Crystal & Theory & Remark & Schottky barrier Φ$_n$ [eV] \\
\hline
tetragonal Mo$_5$Si$_3$(110) contact to orthorhombic Sn$_2$S$_3$(001) & ML-r²SCAN+rVV10 with HSE06 band edges & this method failed a lab check & 0.59 \\
Fm-3m ThP(100) on Fd-3m Si(111) & ML-r²SCAN+rVV10 with HSE06 band edges & this method failed a lab check & 0.53 \\
Fm-3m Al(110) on Fd-3m C(100) & ML-r²SCAN+rVV10 with HSE06 band edges & this method failed a lab check & 4.32 \\
cubic CoGa(110) contact to hexagonal CdS(10-10) & ML-r²SCAN+rVV10 with HSE06 band edges & this method failed a lab check & 0.29 \\